Learned estimates of DFT results for possibly hypothetical materials

formula; space group; functional; ω_p,min [eV]
orthorhombic Y₃Hf; Pmmn, no. 59; ML-r2SCAN; 1.98
MgAu2ZnSn; P3m1; ML-r2SCAN; 5.23
NbZrSnC; P-3m1; ML-r2SCAN; 2.54
orthorhombic SiNi₃GeRh₅; Pmmn, no. 59; ML-r2SCAN; 2.86
hexagonal ZnPtIn; P6̄2m, no. 189; ML-r2SCAN; 5.38
hexagonal Y₂GaN; P6₃/mmc, no. 194; ML-r2SCAN; 1.68
orthorhombic Ca₆Ga₂Al; Immm, no. 71; ML-r2SCAN; 1.71
tetragonal Nb₅InP₂; I4/mcm, no. 140; ML-r2SCAN; 3.47
La6InIr2Pd; R3; ML-r2SCAN; 1.81
monoclinic MgNi₄B; C2/c, no. 15; ML-r2SCAN; 3.25
monoclinic Hf₂Ga₂Co₃Pd₂; P2₁/m, no. 11; ML-r2SCAN; 1.83
ThFe14Ge18; P4/m; ML-r2SCAN; 0.84
La4NiGa; C2/c; ML-r2SCAN; 1.97
triclinic Al₃In₄CuSb₃AsPt₄; P1, no. 1; ML-r2SCAN; 2.81
hexagonal FCo₂In₉; P6/mmm, no. 191; ML-r2SCAN; 2.94
tetragonal Sr₈Sb₅Te; I4̄, no. 82; ML-r²SCAN+rVV10; 1.44
orthorhombic Li₃PtCl₈; C222, no. 21; ML-r²SCAN+rVV10; 0.65
tetragonal IrNi₅Sn; P4/mmm, no. 123; ML-r2SCAN; 3.94
tetragonal Mg₄Ir₅Al; P4/mmm, no. 123; ML-r2SCAN; 6.29
Sr3Al2Ge3; Cmcm; ML-r2SCAN; 0.98
orthorhombic VNi₂Rh₅; Fmm2, no. 42; ML-r2SCAN; 3.47
rhombohedral K₄Pu₃ZrTe₈; R3̄m, no. 166; ML-r²SCAN+rVV10; 0.20
orthorhombic YZrAl₂; Pmmm, no. 47; ML-r2SCAN; 3.04
monoclinic Hf₂ZnAl; P2₁/m, no. 11; ML-r2SCAN; 3.05